| Formula | Space group | System | Functional | Solution energy relative to the elemental solute [eV] |
|---|---|---|---|---|
| hexagonal Zr | No. 191 | Cr in dilute solid solution | ML-r2SCAN | 0.77 |
| Sc | P63/mmc | dilute Nb solute | ML-r2SCAN | 0.76 |
| hexagonal La | No. 194 | Sc in dilute solid solution | ML-r2SCAN | 0.28 |
| cubic Ta | No. 229 | Ag in dilute solid solution | ML-r2SCAN | 1.00 |